Estimates, from a fitted model

# ML-estimated band gap [electronvolts]
NaTa4N7 (sodium tantalum nitride): 1.6
Ba3B0.9Al0.1HO4: 4.3
Al2EuS3Se: 2.9
Ca2ClFeN2: 1.3
Ca3Mn1.98V0.02O7 (calcium manganese vanadium oxide): 1.3
InSSbZn: 1.0
In0.53Ga0.37Al0.1P0.06As0.94: 1.0
Ge2KNa2Se7Tb: 2.2
P2S11Tl4: 2.3
Cs2Zn3Se4 (cesium zinc selenide): 3.2
BaAg0.9Li0.1As (barium silver lithium arsenide): 0.72
B6BiCu6KO17: 2.2
Rb2Zn3S4: 3.8
SiGe0.4C0.6: 1.6
SrGa2S4: 4.0
Cs2P4Cd5: 1.2